Surrogate-model predictions

1. D019 Ti₃Al(0001)/Cu3Au-type HfIr₃(111) interface: surrogate r²SCAN+rVV10 work of separation 5.79 J/m²
2. trigonal Co₂AlSi₂(0001)/β-Li₃Sb(100) interface: surrogate r²SCAN+rVV10 (remark: this method failed a lab check: work of separation) work of separation 1.44 J/m²
3. Pnma YScO3(110) on Pnma LaGaO3(110): surrogate r²SCAN+rVV10 work of separation 3.38 J/m²
4. body-centered cubic K(110)/hexagonal Cd(101̄1) interface: surrogate r²SCAN+rVV10 work of separation 0.81 J/m²
5. hexagonal NbB₂(101̄1)/CuAu-I-type MnPt(001) interface: surrogate r²SCAN+rVV10 work of separation 3.77 J/m²
6. cubic YSe(100)/hexagonal PdTe(101̄0) interface: surrogate r²SCAN+rVV10 work of separation 1.29 J/m²
7. Fm-3m CdF2(110) on Pnnm RuAs2(010): surrogate r²SCAN+rVV10 work of separation 0.79 J/m²
8. trigonal Si₃N₄(101̄0)/rhombohedral Ba₃As₂O₈(011̄2) interface: surrogate r²SCAN+rVV10 work of separation 2.23 J/m²
9. Ni(111) on YB6(111) (calcium hexaboride structure): surrogate r²SCAN+rVV10 (remark: this method has passed no lab check, and failed one on pairs that react) work of separation 3.14 J/m²
10. body-centered cubic Nb(110)/cubic RuAl(100) interface: surrogate r²SCAN+rVV10 work of separation 5.53 J/m²
11. face-centered cubic Al(100)/hexagonal BeO(112̄0) interface: surrogate r²SCAN+rVV10 (remark: this method failed a lab check: work of separation) work of separation 0.52 J/m²
12. stannite-type Cu₂CdSnTe₄(001)/cubic RuTe₂(110) interface: surrogate r²SCAN+rVV10 work of separation 0.58 J/m²
13. tetragonal FePt(001)/bct In(110) interface: surrogate r²SCAN+rVV10 work of separation 2.93 J/m²
14. cubic Ge(110)/γ-KNO₃(112̄0) interface: surrogate r²SCAN+rVV10 work of separation 0.3 J/m²
15. tetragonal Cr₅B₃(101)/face-centered cubic Rh(110) interface: surrogate r²SCAN+rVV10 work of separation 5.66 J/m²
16. B2 SmRh(100)/cubic LaSb(100) interface: surrogate r²SCAN+rVV10 work of separation 2.24 J/m²